monoclinic BiVO4(010) on a Ba4Sb2O(001) substrate by ML-r2SCAN+rVV10 → interface dipole 1.62 eV